Estimates for ideal, clean interfaces

compound & functional & remark & ideal work of separation [J m-2] \\
\hline
P6/mmm LaCu2(0001) on P63/mmc Tm(0001) & ML-r2SCAN+rVV10 & - & 3.05 \\
Ti-terminated calcium titanate (010)–ruthenium(0001) interface & ML-r2SCAN+rVV10 & this method failed a lab check: a work of adhesion's change between two substrates & 1.83 \\
α-BiNbO4(110) covered by orthorhombic SrSn(010) & ML-r2SCAN+rVV10 & this method failed a lab check: work of separation & 1.23 \\
Fm-3m Rh(111) on Pm-3m TlCl(100) & ML-r2SCAN+rVV10 & this method failed a lab check: work of separation & 0.78 \\
fluorite-type nickel disilicide (111) covered by fcc gold(111) & ML-r2SCAN+rVV10 & - & 2.24 \\
cubic K2Pt(111) covered by hexagonal hafnium diboride (10-11) & ML-r2SCAN+rVV10 & this method failed a lab check: work of separation & 1.63 \\
monoclinic CuAl(11-2) covered by face-centered cubic silver(110) & ML-r2SCAN+rVV10 & - & 2.07 \\
orthorhombic ditungsten carbide (010) covered by cubic nickel monoaluminide (110) & ML-r2SCAN+rVV10 & - & 4.07 \\
tetragonal MnPd(001) covered by L12 HfIr3(111) & ML-r2SCAN+rVV10 & - & 4.44 \\
orthorhombic zinc orthostannate (011) [spinel (111)] covered by cubic hafnium oxide (111) & ML-r2SCAN+rVV10 & - & 1.97 \\
P4/mbm Nb3B2(100) on Fm-3m LaS(100) & ML-r2SCAN+rVV10 & - & 1.84 \\
bcc niobium(110) covered by orthorhombic copper germanium telluride (101) & ML-r2SCAN+rVV10 & - & 2.72 \\
CsCl-type SmRh(100) covered by hexagonal Ti3Se4(10-10) & ML-r2SCAN+rVV10 & - & 2.36 \\
Pm-3n Mo3Si(111) on P63/mmc Ru(0001) & ML-r2SCAN+rVV10 & - & 5.01 \\
L12 trinickel silicide (100) covered by fcc copper(110) & ML-r2SCAN+rVV10 & - & 4.25 \\
α-Ti3AlC2(0001) covered by cubic ruthenium aluminide (111) & ML-r2SCAN+rVV10 & - & 5.02 \\
tetragonal Zr3Si(100) covered by cubic Mo3Ge(100) & ML-r2SCAN+rVV10 & - & 4.39 \\
tetragonal dicobalt boride (211) covered by cubic lutetium monosulfide (100) & ML-r2SCAN+rVV10 & - & 2.95 \\
Pnma NiSi(001) on Fm-3m HfN(100) & ML-r2SCAN+rVV10 & - & 2.54 \\
cubic cadmium telluride (110) covered by cubic Laves phase ScNi2(100) & ML-r2SCAN+rVV10 & this method failed a lab check: work of separation & 1.78 \\
orthorhombic Zr2Se(100) covered by tetragonal Nb3Si2(100) & ML-r2SCAN+rVV10 & - & 2.3 \\
silica(110) (I-42d) covered by tetragonal zirconium dihydride (101) & ML-r2SCAN+rVV10 & this method failed a lab check: work of separation & 1.39 \\
Pm-3m TmIn3(100) on Cmcm NbB(010) & ML-r2SCAN+rVV10 & - & 4.03 \\
tetragonal thorium oxyselenide (001) covered by cubic ZrIr3(110) & ML-r2SCAN+rVV10 & this method failed a lab check: work of separation & 2 \\